Output of a DFT surrogate for known or invented materials (not first-principles results):

Compound & Symmetry & System & Method & Remark & Result \\
\hline
Y₃ZrCu₄ & P4/mmm & - & ML-r2SCAN & - & enthalpy of formation -0.17 eV atom⁻¹ \\
Zr₂Ni/InAlP₂(001) interface & - & - & ML-r²SCAN with HSE06 band edges & this method failed a lab check & barrier height Φ_Bn 0.96 eV \\
Li6Cu2NiO6 & P21/m & - & ML-DD-RSH-CAM with spin-orbit coupling & - & predicted energy band gap 4.74 eV \\
Sb(0001)/Sb₂O₃(100) & - & - & ML-r²SCAN+rVV10 with HSE06 band edges & - & barrier height Φ_Bn 1.55 eV \\
CdS₀.₅Se₀.₅/Al₀.₃₁₂₅Ga₀.₆₈₇₅As interface (substrate: GaSb(001)) & - & - & ML-HSE06 with spin–orbit coupling & this method failed a lab check & barrier height for electrons going from CdS₀.₅Se₀.₅ to Al₀.₃₁₂₅Ga₀.₆₈₇₅As 0.25 eV \\
Sr₂Co₆O₁₁ & Pnnm & neutral vacancy on the Sr sublattice, Sr-rich & ML-r2SCAN & - & formation energy E_f 7.58 eV \\
PtGe₂/SiGe(110) interface & - & - & ML-r²SCAN with HSE06 band edges & this method failed a lab check & barrier height Φ_Bn 0.88 eV \\
TiGa₂Sn₂ & P2 & - & ML-r2SCAN & - & Drude plasma frequency 3.78 eV \\